A fitted model's guesses for possibly hypothetical materials (not simulated directly).

Within ML-r²SCAN+U, Na2CaCl4 in Pbam, #55 (remark: without LO-TO splitting) is found to have a top zone-centre optical mode of 273 cm⁻¹. Within ML-r²SCAN+U, NaBaMgFeSi4O12 in C2 (remark: without LO-TO splitting) is found to have a top zone-centre optical mode of 1077 cm⁻¹. Within ML-r2SCAN, Ca5Ru3O12 in P-62m (remark: without LO-TO splitting) is found to have a top zone-centre optical mode of 742 cm⁻¹. Within ML-HSEsol, NaCuSe2 in Pnnm, #58 (remark: without LO-TO splitting) is found to have a top zone-centre optical mode of 279 cm⁻¹. Cs6Zn2Se10O31 in P21 was studied in ML-r2SCAN (remark: without LO-TO splitting), where its top zone-centre optical mode equals 936 cm⁻¹. Within ML-r²SCAN+U, SrFe3O(AsO4)3 in P21/m, #11 (remark: without LO-TO splitting) is found to have a top zone-centre optical mode of 947 cm⁻¹. Within ML-r2SCAN, Na2LiLaSb2 in Cmce, #64 (remark: without LO-TO splitting) is found to have a top zone-centre optical mode of 318 cm⁻¹. Within ML-r2SCAN, Ca2Al2Sn2O9 in Pbcn, #60 (remark: without LO-TO splitting) is found to have a top zone-centre optical mode of 854 cm⁻¹. Within ML-r²SCAN+U, Ba2LuUO6 in Fm-3m (remark: without LO-TO splitting) is found to have a top zone-centre optical mode of 743 cm⁻¹. Within ML-r2SCAN, HfSnGe2O7 in C2 (remark: without LO-TO splitting) is found to have a top zone-centre optical mode of 874 cm⁻¹. Within ML-HSE06, tristrontium tungstate (Sr3WO6) in R3, #146 (remark: without LO-TO splitting) is found to have a top zone-centre optical mode of 792 cm⁻¹. Within ML-r²SCAN+U, Y4MnGa3Fe6O21 in R3, #146 (remark: without LO-TO splitting) is found to have a top zone-centre optical mode of 698 cm⁻¹. Within ML-r2SCAN, BaNa2O2 in I41/amd, #141 (remark: without LO-TO splitting) is found to have a top zone-centre optical mode of 411 cm⁻¹. Within ML-r2SCAN, GdZnAsO in P31m (remark: without LO-TO splitting) is found to have a top zone-centre optical mode of 451 cm⁻¹. Within ML-r2SCAN, Re5Sb6Mo3N3 in P63/mcm (remark: without LO-TO splitting) is found to have a top zone-centre optical mode of 771 cm⁻¹. HfW2O8 in C2/m was studied in ML-r²SCAN+rVV10 (remark: without LO-TO splitting), where its top zone-centre optical mode equals 1024 cm⁻¹. AgInCr4O8 in F-43m was studied in ML-r2SCAN (remark: without LO-TO splitting), where its top zone-centre optical mode equals 687 cm⁻¹. Within ML-r²SCAN+U, Fe15Co2B3O30 in P-1, #2 (remark: without LO-TO splitting) is found to have a top zone-centre optical mode of 1112 cm⁻¹. Within ML-r2SCAN, TiNMg in P63/mmc (remark: without LO-TO splitting) is found to have a top zone-centre optical mode of 617 cm⁻¹. Ni3V2O8(TeO3) in C2/m was studied in ML-r2SCAN (remark: without LO-TO splitting), where its top zone-centre optical mode equals 948 cm⁻¹. CaHfGe3N6 in I-4, #82 was studied in ML-r2SCAN (remark: without LO-TO splitting), where its top zone-centre optical mode equals 866 cm⁻¹. Within ML-r2SCAN, AgCoWO6 in C2/c, #15 (remark: without LO-TO splitting) is found to have a top zone-centre optical mode of 782 cm⁻¹. La2Y3Ag5 in Fd-3m, #227 was studied in ML-r2SCAN (remark: without LO-TO splitting), where its top zone-centre optical mode equals 141 cm⁻¹. Within ML-r²SCAN+U, SrZnNiO3 in Pmmm (remark: without LO-TO splitting) is found to have a top zone-centre optical mode of 646 cm⁻¹.